Output of a DFT surrogate (not first-principles results):

When Ga1 Ge2 Li1 Pd3 in P3m1 is calculated with ML-PBEsol, the bulk modulus is 116 GPa.
We ran ML-r²SCAN and r²SCAN+rVV10 on As4 Se3 Te3 in R3m and found that its clamped-ion dielectric permittivity ε(∞) is 31.7.
When VTe on top of Si(100), with Zn segregated at the interface is calculated with ML-r²SCAN with HSE06 band edges (remark: this method failed a lab check), the electron injection barrier is 0.37 eV.
When Pa5Te4S in R-3m is calculated with ML-r2SCAN, the bulk modulus is 86 GPa.
When Pb8 Th3 Zr3 in P3m1 is calculated with ML-r2SCAN, the bulk modulus is 78 GPa.
When Ag7 Hf4 In4 Ni2 Pt4 in P4mm is calculated with ML-r2SCAN, the formation energy is -0.44 eV atom⁻¹.
When TiO2-Al2O3-GeO2 glass (molar ratio 68.3:22:9.8) is calculated with ML-r2SCAN (remark: a learned potential made the glass), the total dielectric constant (electronic + ionic) is 18.1.
We ran ML-r2SCAN on Al1 Ba2 Se3 in R-3c and found that its formation energy is -1.84 eV atom⁻¹.